Machine-learning estimates, not calculations

{"formula": "Pnma SrCO3(100) on Pnma Sr2Sn(001)", "xc": "ML-r²SCAN+rVV10", "work of separation [J/m²]": 1.12}
{"formula": "CdP2(010) (Pna21)/In4Sn3O12(001) (P-1) stack", "xc": "ML-r²SCAN+rVV10", "work of separation [J/m²]": 0.94}
{"formula": "Fe3Si(110) (Fm-3m)/ThIr5(10-10) (P6/mmm) stack", "xc": "ML-r²SCAN+rVV10", "work of separation [J/m²]": 4.36}
{"formula": "SrSnO3(001) (Pnma)/PrScO3(001) (Pnma) stack", "xc": "ML-r²SCAN+rVV10", "work of separation [J/m²]": 3.09}
{"formula": "PtTe(0001) (R-3m)/CoSn2(101) (I4/mcm) stack", "xc": "ML-r²SCAN+rVV10", "work of separation [J/m²]": 0.67}
{"formula": "Pd13Te3(111) (Fd-3m)/Cu3Au(111) (Pm-3m) stack", "xc": "ML-r²SCAN+rVV10", "work of separation [J/m²]": 2.79}
{"formula": "Fm-3m Co2MnGe(110) on Pm-3m CsCl(110)", "xc": "ML-r²SCAN+rVV10", "remark": "this method failed a lab check: work of separation", "work of separation [J/m²]": 0.66}
{"formula": "BeSiN2(010) (Pna21)/MgH2(100) (P42/mnm) stack", "xc": "ML-r²SCAN+rVV10", "work of separation [J/m²]": 2.02}
{"formula": "SnO2(100) (P42/mnm)/CdF2(111) (Fm-3m) stack", "xc": "ML-r²SCAN+rVV10", "work of separation [J/m²]": 1.63}
{"formula": "TiH2(112) (I4/mmm)/SrMg2As2(0001) (P-3m1) stack", "xc": "ML-r²SCAN+rVV10", "remark": "this method failed a lab check: work of separation", "work of separation [J/m²]": 1.2}
{"formula": "CsGeI3(11-20) (R3m)/InP(110) (F-43m) stack", "xc": "ML-r²SCAN+rVV10", "work of separation [J/m²]": 0.34}
{"formula": "ZrGe2(010) (Cmcm)/InP(100) (F-43m) stack", "xc": "ML-r²SCAN+rVV10", "remark": "this method failed a lab check: work of separation", "work of separation [J/m²]": 2.24}
{"formula": "Fm-3m YP(100) on P-6m2 LiPd(10-10)", "xc": "ML-r²SCAN+rVV10", "work of separation [J/m²]": 2.31}
{"formula": "Pm-3m BaNbO3(100) on P63/mmc Re(0001)", "xc": "ML-r²SCAN+rVV10", "work of separation [J/m²]": 2.55}
{"formula": "Mo3Te4(01-12) (R-3)/MnPt(001) (P4/mmm) stack", "xc": "ML-r²SCAN+rVV10", "work of separation [J/m²]": 1.74}
{"formula": "BaBiO3(010) (C2/m)/BN(110) (F-43m) stack", "xc": "ML-r²SCAN+rVV10", "work of separation [J/m²]": 1.95}
{"formula": "YbHg(110) (Pm-3m)/YSb(100) (Fm-3m) stack", "xc": "ML-r²SCAN+rVV10", "work of separation [J/m²]": 1.25}
{"formula": "Pd4S(100) (P-421c)/Ni3Si(110) (Pm-3m) stack", "xc": "ML-r²SCAN+rVV10", "work of separation [J/m²]": 4.11}
{"formula": "V2B3(010) (Cmcm)/Cu3Au(100) (Pm-3m) stack", "xc": "ML-r²SCAN+rVV10", "work of separation [J/m²]": 4.1}
{"formula": "Cmcm ZrTe5(010) on P-3m1 CaMg2Sb2(0001)", "xc": "ML-r²SCAN+rVV10", "remark": "this method failed a lab check: work of separation", "work of separation [J/m²]": 0.35}
{"formula": "ZrRu(111) (Pm-3m)/Ti2C(111) (Fd-3m) stack", "xc": "ML-r²SCAN+rVV10", "work of separation [J/m²]": 4.62}
{"formula": "Cu(110) (Fm-3m)/Ti2N(111) (P42/mnm) stack", "xc": "ML-r²SCAN+rVV10", "work of separation [J/m²]": 3.24}
{"formula": "Sr(111)/TiO2-ended SrTiO3(001) (cubic perovskite structure)", "xc": "ML-r²SCAN+rVV10", "remark": "this method failed a lab check: a work of adhesion's change between two substrates", "work of separation [J/m²]": 2.09}
{"formula": "P6/mmm MgB2(10-11) on Fm-3m Ir2P(110)", "xc": "ML-r²SCAN+rVV10", "work of separation [J/m²]": 3.23}
{"formula": "NiMnSb(100) (F-43m)/Pt(100) (Fm-3m) stack", "xc": "ML-r²SCAN+rVV10", "work of separation [J/m²]": 4.34}
{"formula": "ZrTe3(001) (P21/m)/AuI(001) (P42/ncm) stack", "xc": "ML-r²SCAN+rVV10", "remark": "this method failed a lab check: work of separation", "work of separation [J/m²]": 0.22}
{"formula": "Na(110) (Im-3m)/Mo3Ga(111) (Pm-3n) stack", "xc": "ML-r²SCAN+rVV10", "work of separation [J/m²]": 1.54}
{"formula": "Os(0001) on TaB(111) (CrB structure)", "xc": "ML-r²SCAN+rVV10", "remark": "this method has passed no lab check, and failed one on pairs that react", "work of separation [J/m²]": 5.45}
{"formula": "HfB2(10-11) (P6/mmm)/CdSe(110) (F-43m) stack", "xc": "ML-r²SCAN+rVV10", "remark": "this method failed a lab check: work of separation", "work of separation [J/m²]": 1.41}
{"formula": "YCu5(0001) (P6/mmm)/TbTe(100) (Fm-3m) stack", "xc": "ML-r²SCAN+rVV10", "work of separation [J/m²]": 1.61}
{"formula": "Im-3m Ra(110) on Fd-3m LuRh2(110)", "xc": "ML-r²SCAN+rVV10", "work of separation [J/m²]": 2.1}
{"formula": "F-43m YNiSb(110) on Fm-3m Rb2Te(110)", "xc": "ML-r²SCAN+rVV10", "work of separation [J/m²]": 0.78}